ML estimates for possibly hypothetical materials (not simulated directly).

Cs2HfOCl5 (space group R3m) | ML-r²SCAN+rVV10 | hole mass (along c): 10 m_e
KCaSbO4 (space group Pnma) | ML-r2SCAN meta-GGA | hole mass (along c): 8 m_e
CaAg2Te2 (space group Pnma) | ML-r²SCAN+rVV10 | hole mass (along c): 1.1 m_e
Lu4MnSn3O11 (space group R-3) | ML-r²SCAN+rVV10 | hole mass (along c): 4 m_e
Al3Ag4Sb3PbSe13 (space group P1) | ML-r2SCAN meta-GGA | hole mass (along c): 1.3 m_e
CsGeNCl6 (space group R3) | ML-r²SCAN+rVV10 | hole mass (along c): 10 m_e
Ra3NbP3O (space group Pnma) | ML-r2SCAN meta-GGA | hole mass (along c): 1.8 m_e
YBiO3 (space group Pnma) | ML-r2SCAN meta-GGA | hole mass (along c): 2.0 m_e
YAc3Al4O12 (space group R-3m) | ML-r2SCAN meta-GGA | hole mass (along c): 2.1 m_e
AlNb(PO4)2(SeO4) (space group Cc) | ML-r2SCAN meta-GGA | hole mass (along c): 2.6 m_e
NaCTi2O6 (space group R3) | ML-r2SCAN meta-GGA | hole mass (along c): 15 m_e
CdP8N14 (space group Cmce) | ML-r²SCAN+rVV10 | hole mass (along c): 2.8 m_e
SrCa2Mg4SnAs6 (space group C2/c) | ML-r²SCAN+rVV10 | hole mass (along c): 0.4 m_e
Sr2MgSbAs (space group Cmc21) | ML-r²SCAN+rVV10 | hole mass (along c): 1.0 m_e
Sb2OS2 (space group Cmc21) | ML-r2SCAN meta-GGA | hole mass (along c): 0.6 m_e
LiAgPb2F6 (space group R3) | ML-r²SCAN+rVV10 | hole mass (along c): 18 m_e
Ba2YEr3Cu3ClO9 (space group P3) | ML-r2SCAN meta-GGA | hole mass (along c): 10 m_e
RbTlAl2F8 (space group I-4) | ML-r2SCAN meta-GGA | hole mass (along c): 14 m_e
Ti9V2Si4O24 (space group Fmm2) | ML-r²SCAN+U | hole mass (along c): 10 m_e
Y7V8MoO32 (space group C2) | ML-r2SCAN meta-GGA | hole mass (along c): 12 m_e
Cs4Rb2Zn3H15 (space group P1) | ML-r2SCAN meta-GGA | hole mass (along c): 4 m_e
Sr3PtSe2 (space group Immm) | ML-r²SCAN+rVV10 | hole mass (along c): 1.6 m_e
Ca5(AsO4)3Cl (space group P63/m) | ML-r2SCAN meta-GGA | hole mass (along c): 4 m_e
BS2F3 (space group C2/c) | ML-r²SCAN+rVV10 | hole mass (along c): 1.7 m_e
Pu2O2(CN2) (space group P-3m1) | ML-r2SCAN meta-GGA | hole mass (along c): 15 m_e
KPbCsBr6 (space group P312) | ML-r²SCAN+U+rVV10 | hole mass (along c): 14 m_e
ordered Rb0.8Na0.2F (space group I4) | ML-r2SCAN meta-GGA | hole mass (along c): 11 m_e
CsAuSi (space group Cmce) | ML-r²SCAN+rVV10 | hole mass (along c): 0.5 m_e
LiAl2TaN4 (space group Fmm2) | ML-r2SCAN meta-GGA | hole mass (along c): 1.7 m_e
Sr2Li2SeSCl2 (space group P-3m1) | ML-r²SCAN+rVV10 | hole mass (along c): 9 m_e
CaSO4 (space group Cmcm) | ML-r2SCAN meta-GGA | hole mass (along c): 6 m_e
NaLa2AgS4 (space group Cmcm) | ML-r²SCAN+rVV10 | hole mass (along c): 1.4 m_e